compound	space group	case	method	remark	result
Ti3Bi2O9	C2/c, monoclinic	temperature: 300	ML-r2SCAN	-	r2SCAN-BTE orientationally averaged lattice thermal conductivity at 300 K in the isotopically pure limit 1.96 W m-1 K-1
Zn2S2O7F2	Cc, monoclinic	(010)-oriented surface, from the bulk band edges	ML-r2SCAN+U+rVV10	-	E_vac − E_VBM 8.97 eV
a-Al0.9Si0.1O1.33P0.15/GaN gate stack	-	-	ML-r2SCAN with hybrid band edges	a learned potential made the glass; this method failed a lab check	conduction band offset (Al0.9Si0.1O1.33P0.15 relative to GaN) 3.01 eV
In0.5625Ga0.4375As0.5P0.5/GaAs0.75Sb0.25 on InP(110)	-	-	ML-HSE06 + spin-orbit coupling	this method failed a lab check	valence band offset Ev(In0.5625Ga0.4375As0.5P0.5) − Ev(GaAs0.75Sb0.25) -0.45 eV
Ag host with Zn solute at T = 750 K	-	-	ML-r2SCAN	-	GB segregation free energy -0.14 eV
eulytine-type Bi4Ge3O12	-	Al on Bi's site	ML-HSE06	further charges may be stable	(+/0) CTL above the VBM 0.84 eV
amorphous Nb0.77Si0.16Sn0.07O1.855N0.353	-	-	ML-r2SCAN	a learned potential made the glass	static k value 20.7
amorphous Ni92P8	-	-	ML-r2SCAN	a learned potential made the glass	E_form 0.01 eV per atom
AsSbS	P2_13, cubic	N_S	ML-HSE06	further charges may be stable	(0/-) CTL above the VBM 0.18 eV
amorphous (HfO2)0.743(Al2O3)0.093(SiO2)0.164	-	-	ML-r2SCAN+rVV10	a learned potential made the glass	elastic modulus 137 GPa
V5Ge	P4_2/mmc, tetragonal	-	ML-r2SCAN	-	plasma frequency 2.81 eV
Ca3SnO(110)/GeSb2Te4(0001)	-	-	ML-r2SCAN+rVV10	this method failed a lab check	work of interfacial separation 0.80 J/m^2
a-Tm0.8Al0.2O1.5/GaN gate stack	-	-	ML-r2SCAN with hybrid band edges	a learned potential made the glass; this method failed a lab check; 4f levels left out	conduction band offset (Tm0.8Al0.2O1.5 relative to GaN) 1.61 eV
amorphous (La2O3)0.383(TiO2)0.286(Y2O3)0.12(SiO2)0.211	-	-	ML-r2SCAN with HSE06's shift	a learned potential made the glass; this method failed a lab check	estimated Tauc gap energy ET 4.74 eV
Sn3PbO8	P-3m1, trigonal	-	ML-r2SCAN+rVV10	-	estimated band gap 1.33 eV
Zn(0001) on ScPO4(100) (zircon structure)	-	-	ML-r2SCAN+rVV10 with HSE06 band edges	-	electron injection barrier 1.70 eV